ML-RPBE gives a (113)-oriented tetragonal CaNi₂SiP surface [P4/nmm] a RPBE ΔE_ads(*N) of -0.12 eV. an ML model of the study of adsorption in HSE06 (starting from r2SCAN's structures) gives a (101̄)-oriented monoclinic SrCaY₄U₃RuO₁₈ surface [C2/c] a HSE06 adsorption energy of F of -0.74 eV. ML-RPBE gives the (110) surface of LaPd2P2 [P4/nmm] a RPBE ΔE_ads(*C) of 3.05 eV. ML-r²SCAN predicts that a (101̄2)-oriented hexagonal Sc₂NiC surface [P6₃/mmc] has an E_ads(O) from r2SCAN of -3.15 eV. ML-r²SCAN predicts that a (001)-oriented monoclinic PbTb₂Te₄ surface [P2/m] has an adsorption energy of CH₃ calculated with the r²SCAN functional of 1.40 eV. ML-RPBE gives a (111)-oriented tetragonal Al₂Zn₆FeNiPd₂₆ surface [P4/mmm] a RPBE ΔE_ads(*N) of 0.47 eV. an ML model of the study of adsorption in HSE06 (starting from r2SCAN's structures) predicts that the (112) surface of V3Mn4Ga [Pmmm] has a HSE06 adsorption energy of S of -2.69 eV. ML-RPBE predicts that a (114)-oriented orthorhombic Hf₆Zr₁₂Zn₁₀Cu₅Sn₃ surface [Immm] has a RPBE ΔE_ads(*O) of -2.99 eV. ML-BEEF-vdW, on RPBE's structures predicts that a (311̄)-oriented monoclinic Si₂Ti₂N₃ surface [C2/m] has an adsorption energy ΔE_H calculated with the BEEF-vdW functional of -0.36 eV. an ML model of the study of adsorption in HSE06+D4 (starting from r2SCAN's structures) gives a (001)-oriented tetragonal Sc₃Sb₂Te surface [I4/mmm] an adsorption energy of hydrogen from HSE06 with the D4 dispersion correction of 0.68 eV. an ML model of the study of adsorption in HSE06+D4 (starting from r2SCAN+rVV10's structures) gives the (011) surface of VCoRhIr [Pmmm] an adsorption energy of oxygen from HSE06 with the D4 dispersion correction of -1.11 eV. ML-RPBE predicts that a (100)-oriented cubic Sr₄AlIn₃Pd₃Rh₄ surface [Fm3̄m] has a RPBE ΔE_ads(*H) of -0.44 eV. ML-RPBE gives a (010)-oriented orthorhombic Ni₅PtBe₄Zn₃ surface [Cmmm] a RPBE ΔE_ads(*N) of 1.54 eV. an ML model of the study of adsorption in HSE06+D4 (starting from r2SCAN's structures) predicts that a (201)-oriented orthorhombic Sc₃TiN₄ surface [Cmmm] has an adsorption energy of oxygen from HSE06 with the D4 dispersion correction of 0.38 eV. ML-RPBE gives a (101)-oriented tetragonal La₇Cu₄Ni₃Ag₆Sn₂ surface [I4/mcm] a RPBE ΔE_ads(*O) of -2.01 eV. ML-r²SCAN gives a (110)-oriented cubic TaCo surface [Pm3̄m] an E_ads(H) from r2SCAN of -0.93 eV. ML-RPBE predicts that a (001)-oriented orthorhombic Sr₂MoO₅ surface [Pnma] has a RPBE ΔE_ads(*H) of 0.09 eV. an ML model of the study of adsorption in HSE06+D4 (starting from r2SCAN's structures) gives a (213̄7)-oriented rhombohedral Sc₃Nb₄FeC₈ surface [R3̄m] an adsorption energy of oxygen from HSE06 with the D4 dispersion correction of -0.48 eV. ML-r²SCAN predicts that a (110)-oriented Ho₂Ge₂O₇ pyrogermanate surface has an adsorption energy of CO calculated with the r²SCAN functional of -0.69 eV. ML-RPBE predicts that a (111)-oriented orthorhombic NiPt₃Cu₄ surface [Immm] has a RPBE ΔE_ads(*O) of 0.81 eV. an ML model of the study of adsorption in HSE06 (starting from r2SCAN's structures) predicts that a (100)-oriented orthorhombic NH₄AuBr₃ surface [Pmc2₁] has an OH adsorption energy (HSE06) of 1.41 eV. ML-RPBE gives a (0001)-oriented rhombohedral La₃FeBi surface [R3m] a RPBE ΔE_ads(*O) of -2.69 eV. an ML model of the study of adsorption in HSE06 (starting from r2SCAN's structures) predicts that a (112)-oriented orthorhombic Co₃Ga₂Ge₂ surface [Immm] has a CO adsorption energy (HSE06) of -1.85 eV. ML-RPBE gives the (12-38) surface of Ba2Pt6SnB [R-3m] a RPBE ΔE_ads(*H) of -0.53 eV.